Rough figures, taken from calculations and perturbed at random

With approximate HSE06, we obtain for a nearest-neighbor pair of W in place of one In atom and Sn replacing an In atom in InGaZnO4 (P2/m) (an ordered alloy) a charge transition level (+3/+2) below the conduction band minimum of 0.62 eV.
Calculations on C on O's site next to Sn on Ga's site in β-Ga2O3 with approximate HSE06 (remark: C_O–Sn_Ga(+5) may not be converged) yield a +5/+1 transition level relative to the CBM (downward) of 2.43 eV.
With approximate HSE06, we obtain for O on the C sublattice immediately neighbouring the O_C substitutional defect in 3C-SiC (F-43m) a ε(+4/+2) measured down from the conduction band edge of 1.14 eV.
With approximate HSE06, we obtain for a nearest-neighbor pair of Y replacing an Al atom and Ca in place of one Al atom in wurtzite AlN an energy of the +1/0 transition below the conduction band bottom of 5.13 eV.
Calculations on substitutional Ti on the Mo sublattice in bulk 2H-MoS2 with approximate HSE06 yield a depth of the -1/-2 level below the CBM of 1.42 eV.
With approximate HSE06, we obtain for the C_O-Ti_Hf complex in polar orthorhombic HfO2 (Pca21) a transition level below conduction band (-3/-4) of 0 eV.
With approximate HSE06, we obtain for a Zn vacancy in wurtzite ZnO a -1/-2 level below the conduction band minimum of 2.29 eV.
Calculations on the C-on-N substitution with the Mg-on-Si substitution as its nearest neighbour in β-Si3N4 with approximate HSE06 (remark: C_N–Mg_Si can rearrange into a lower defect) yield a distance of the -2/-3 level below the conduction band of 2.78 eV.